# A fitted model's guesses for real and hypothetical materials

According to ML-r2SCAN shifted to the HSE06 gap, AcCsO7Ta2 in P4/mmm, No. 123 has a reciprocal dispersive power of 37.5. At the ML-DFT (r2SCAN) level, MoPt9Si2 in P4/mmm, No. 123 shows a reflectance at 450 nm of 60.2 %. At the ML-r2SCAN with HSE06's shift level, Ge0.87Te0.13O2 glass (remark: a learned potential made the glass; this method failed a lab check) shows a n (λ = 633 nm) of 1.714. According to ML-DFT (r2SCAN), Pt3Rh3Sc2 in Immm, No. 71 has a ρ × λ (best axis) of 9.1 ×10⁻¹⁶ Ω m². According to ML-r2SCAN+rVV10, the cubic BaTe(100)/rhombohedral InBO3(10-14) interface has a closest atomic contact across the interface of 2.61 angstrom. According to ML-DFT (r2SCAN), ordered Ba0.5Ca3.5SeN2 in Cm, No. 8 has an elastic modulus c13 of 34 GPa. According to ML-DFT (r2SCAN), RbSmO2 in R-3m has an isochoric specific heat capacity (298 K) of 0.328 J g⁻¹ K⁻¹. According to ML-r2SCAN+rVV10, Li3GdBr6 in C2 has a universal elastic anisotropy index of 0.62. At the ML-DFT (r2SCAN) level, Ag2NbNi9 in P4/mmm, No. 123 shows an elastic modulus c66 of 109.7 GPa. At the ML-DFT (r2SCAN) level, Ti6Zr2C in P-3m1 shows a volume per atom of 17.1 Å³/atom. At the ML-DFT (r2SCAN) level, amorphous Fe81B13Nb6 (remark: a learned potential made the glass) shows a mean coordination number of 12.4. At the ML-DFT (r2SCAN) level, Ca2GaRh4Sb3 in P-4m2, No. 115 shows a ρ × λ (best axis) of 14.3 ×10⁻¹⁶ Ω m². At the ML-DFT (r2SCAN) level, Ca3Ti16ZnGa20 in P4/m shows a total solar absorptance of an opaque surface of 44.8 %. According to ML-DFT (r2SCAN), EuSn in Cmcm, No. 63 has a vibrational Helmholtz energy A_vib at 1000 K of -550 meV atom⁻¹. According to ML-DFT (r2SCAN), F7Hg2Tl3 in I4/mmm, No. 139 has an energy offset of the second conduction band from the first of 0.30 eV. According to ML-DFT (r2SCAN), Ta4AlZr3 in P63/mmc has an isochoric specific heat capacity (298 K) of 0.186 J g⁻¹ K⁻¹.